Calculated results with some random noise added

Within approximate HSE06, B substituting for Si complexed with P substituting for Si in 3C-silicon carbide (space group No. 216) (remark: at or just beyond a band edge in HSE06) is found to have a transition level ε(+/0) measured from the VBM of -0.27 eV.
Ta interstitial migration in gallium phosphide (GaP) (space group No. 216) (zinc-blende, q = +2, unpaired electrons: 3) was studied in approximate HSE06 (remark: If the spin changes on the way, to 1 unpaired electrons, the barrier in r2SCAN could be as low as 1.89 eV; If the spin changes on the way, to 1 unpaired electrons, the barrier in HSE06 could be as low as 2.06 eV), where its migration barrier for 3D percolation equals 1.91 eV.
In substituting for Cd complexed with a vacant Te site in zincblende cadmium telluride (space group No. 216) was studied in approximate HSE06, where its complex binding energy for In_Cd[+] + Va_Te[0] + 2 e⁻ -> (In_Cd–Va_Te)[−] (positive = bound) equals 0.92 eV.
Within approximate HSE06, N on O's site next to P on Si's site in ZrSiO4 (space group I41/amd) (remark: N_O–P_Si(+5) may not be converged; the host may rearrange around N_O–P_Si(+3); the host may rearrange around N_O–P_Si(+5)) is found to have a transition level ε(5+/3+) measured from the VBM of -0.06 eV.
Within approximate HSE06, F on O's site next to Hf on Y's site in cubic Y2O3 (space group Ia-3) is found to have a complex binding energy for F_O[−] + Hf_Y[0] -> (F_O–Hf_Y)[−] (positive = bound) of 0.2 eV.
Within approximate HSE06, interstitial H in theta-alumina is found to have a transition level ε(+/−) measured from the VBM of 4.27 eV.
Al substituting for Si complexed with a vacant O site in α-quartz silica (space group No. 154) was studied in approximate HSE06, where its complex binding energy for Al_Si[−] + Va_O[0] -> (Al_Si–Va_O)[−] (positive = bound) equals 0.32 eV.
Hf interstitial migration in zinc sulfide (ZnS) (space group No. 216) (zinc-blende, q = +4) was studied in approximate r2SCAN (remark: In r2SCAN a form with the displaced host atom further from the guest, or the host further rearranged, lies up to 0.3 eV below the lowest compact form), where its migration barrier for 3D percolation equals 0.66 eV.
Within approximate HSE06, Sc on Hf's site next to Si on Hf's site in monoclinic HfO2 (space group P21/c) is found to have a transition level ε(−/2−) measured from the VBM of 5.99 eV.
Diffusion of the In_Al-Va_Al complex in aluminum arsenide (AlAs) (space group No. 216) (zinc-blende, q = -3) was studied in approximate r2SCAN, where its migration barrier for 3D percolation equals 1.76 eV.
Within approximate HSE06, In substituting for Sn complexed with N substituting for O in rutile tin dioxide (remark: In_Sn–N_O(+4) may not be converged) is found to have a transition level ε(4+/3+) measured from the VBM of 1.15 eV.
Within approximate HSE06, a vacant Ca site complexed with interstitial F in calcium fluoride (CaF2) (space group No. 225) is found to have a transition level ε(−/2−) measured from the VBM of 2.55 eV.
Hf substituting for Ge complexed with a vacant O site in hexagonal germanium dioxide was studied in approximate HSE06, where its transition level ε(2+/0) measured from the VBM equals 3.04 eV.
Al substituting for La complexed with interstitial O in hexagonal lanthanum oxide was studied in approximate HSE06, where its transition level ε(+/0) measured from the VBM equals 1.01 eV.
S substituting for N complexed with Si substituting for B in cubic boron nitride was studied in approximate HSE06, where its complex binding energy for S_N[+] + Si_B[−] -> (S_N–Si_B)[0] (positive = bound) equals 0.63 eV.
Mg substituting for In complexed with Sn substituting for In in cubic indium oxide was studied in approximate HSE06, where its complex binding energy for Mg_In[0] + Sn_In[+] -> (Mg_In–Sn_In)[+] (positive = bound) equals 0.11 eV.
C substituting for As complexed with Si substituting for Ga in CuAu-I ordered InGaAs2 (ordered alloy) was studied in approximate HSE06 (remark: C_As–Si_Ga(0) can rearrange into a lower defect), where its complex binding energy for neutral pair from neutral constituents (positive = bound) equals 1.38 eV.
Within approximate HSE06, N substituting for O complexed with interstitial Zn in zincite (zinc oxide) is found to have a complex binding energy for N_O[−] + Zn_i[2+] -> (N_O–Zn_i)[+] (positive = bound) of 1.95 eV.
Diffusion of the Mo_Rh-Va_Rh complex in rhodium (Rh) (space group No. 225) (fcc) was studied in approximate r2SCAN, where its migration barrier for 3D percolation equals 1.83 eV.
Al substituting for Zr complexed with Mg substituting for Zr in monoclinic zirconia (space group No. 14) was studied in approximate HSE06 (remark: the host may rearrange around Al_Zr–Mg_Zr(0); the host may rearrange around Al_Zr–Mg_Zr(-1)), where its transition level ε(0/−) measured from the VBM equals 1.82 eV.
Ga on the As site complexed with a vacant As site in cubic gallium arsenide was studied in approximate HSE06 (remark: Ga_As–v_As can rearrange into a lower defect; v_As can rearrange into a lower defect), where its complex binding energy for Fermi level in the middle of the gap (positive = bound) equals 0.24 eV.
Within approximate HSE06, Ga substituting for Hf complexed with Y substituting for Hf in HZO (HfZrO4) (space group No. 7) (ordered alloy) (remark: the host may rearrange around Ga_Hf–Y_Hf(0)) is found to have a complex binding energy for Ga_Hf[0] + Y_Hf[0] -> (Ga_Hf–Y_Hf)[0] (positive = bound) of 0.63 eV.
Within approximate r2SCAN, diffusion of the Co_Ni-Va_Ni complex in nickel disilicide (NiSi2) (space group No. 225) (fluorite-type) (remark: The final single points moved r2SCAN's barrier by +0.30 eV, so it depends on the k-points, or on which electronic state a run finds; In r2SCAN the search met a form with two or more host atoms on other elements' sites, 2.0 eV under the path's top; The r2SCAN search in 96 sites also met a path whose top is at only about 3.0 eV) is found to have a migration barrier for 3D percolation of 3.8 eV.
Within approximate r2SCAN, La migration by the interstitial mechanism in WS2 (space group P63/mmc) (bulk 2H, charge +3) (remark: r2SCAN's barrier changed by -0.44 eV from the smaller supercell to the larger, so it may not be converged in the cell's size) is found to have a migration barrier within the (0 0 1) plane of 2.13 eV.